Estimates for ideal, clean interfaces

* AlInAs₂(112) [zincblende (110)] on a ZnRh₂O₄(110) substrate: ML-predicted r2SCAN+rVV10 work per unit area to separate the interface into two free surfaces 2.81 J m-2
* MgB₂(101̄0) on a Mn₅Ge₃(101̄0) substrate: ML-predicted r2SCAN+rVV10 work per unit area to separate the interface into two free surfaces 2.81 J m-2
* P4/mmm TiAl(001) on F-43m InP(100): ML-predicted r2SCAN+rVV10 (remark: this method failed a lab check: work of separation) work per unit area to separate the interface into two free surfaces 3.8 J m-2
* Ti₃Se₄(101̄0) on a Cu₃TaTe₄(110) substrate: ML-predicted r2SCAN+rVV10 (remark: this method failed a lab check: work of separation) work per unit area to separate the interface into two free surfaces 0.85 J m-2
* I4/mmm MoSi2(110) on Pnma BaSi2O5(100): ML-predicted r2SCAN+rVV10 (remark: this method failed a lab check: work of separation) work per unit area to separate the interface into two free surfaces 0.46 J m-2
* Al(001)/CdF₂(110): ML-predicted r2SCAN+rVV10 (remark: this method failed a lab check: a work of adhesion's change between two substrates) reversible work per unit area to separate the interface into two free surfaces 1.25 J m-2
* Lu(0001) on a NbC(100) substrate: ML-predicted r2SCAN+rVV10 work per unit area to separate the interface into two free surfaces 3.07 J m-2
* I41/amd Sn(100) on P-4m2 InGaAs2(100) [zincblende (110)]: ML-predicted r2SCAN+rVV10 (remark: this method failed a lab check: work of separation) work per unit area to separate the interface into two free surfaces 0.84 J m-2
* P63/mmc Ti2AlC(0001) on R3m MoS2(0001): ML-predicted r2SCAN+rVV10 (remark: this method failed a lab check: work of separation) work per unit area to separate the interface into two free surfaces 3.15 J m-2
* LaSn₃(100) on a TiAl₃(101) substrate: ML-predicted r2SCAN+rVV10 work per unit area to separate the interface into two free surfaces 2.35 J m-2
* Sc₂S₃(001) on a ZnTe(110) substrate: ML-predicted r2SCAN+rVV10 work per unit area to separate the interface into two free surfaces 0.33 J m-2
* tetragonal YSi₂(103) on a NbRh₃(110) substrate: ML-predicted r2SCAN+rVV10 work per unit area to separate the interface into two free surfaces 4.48 J m-2
* Nb₄O₅(100) on a ZrMo₂O₈(001) substrate: ML-predicted r2SCAN+rVV10 (remark: this method failed a lab check: work of separation) work per unit area to separate the interface into two free surfaces 2.89 J m-2
* MnPS₃(001) on a MgO₂H₂(0001) substrate: ML-predicted r2SCAN+rVV10 work per unit area to separate the interface into two free surfaces 0.26 J m-2
* ScPd₃(111) on a LaBO₃(011) substrate: ML-predicted r2SCAN+rVV10 (remark: this method failed a lab check: work of separation) work per unit area to separate the interface into two free surfaces 1.45 J m-2
* TeO₂(100) on a trigonal La₂O₃(011̄1) substrate: ML-predicted r2SCAN+rVV10 work per unit area to separate the interface into two free surfaces 0.77 J m-2
* ZrAl₃(101) on a K₂O(111) substrate: ML-predicted r2SCAN+rVV10 (remark: this method failed a lab check: work of separation) work per unit area to separate the interface into two free surfaces 0.48 J m-2
* Si(100) on a K₃OI(110) substrate: ML-predicted r2SCAN+rVV10 work per unit area to separate the interface into two free surfaces 0.39 J m-2
* WP₂(010) on a SiO₂(001) (I4̄2d) substrate: ML-predicted r2SCAN+rVV10 (remark: this method failed a lab check: work of separation) work per unit area to separate the interface into two free surfaces 1.28 J m-2
* I41/amd Mo2N(001) on Fm-3m HgPo(100): ML-predicted r2SCAN+rVV10 work per unit area to separate the interface into two free surfaces 2.3 J m-2
* ZrSe₂(0001) on a ScPO₄(100) substrate: ML-predicted r2SCAN+rVV10 work per unit area to separate the interface into two free surfaces 0.21 J m-2
* NbGe₂(0001) on a Ti(0001) substrate: ML-predicted r2SCAN+rVV10 work per unit area to separate the interface into two free surfaces 4.74 J m-2
* Pm-3m SmRh(100) on C2/m TaSb2(20-1): ML-predicted r2SCAN+rVV10 work per unit area to separate the interface into two free surfaces 2.83 J m-2
* WSi₂(001) on a Ga(111) substrate: ML-predicted r2SCAN+rVV10 work per unit area to separate the interface into two free surfaces 2.13 J m-2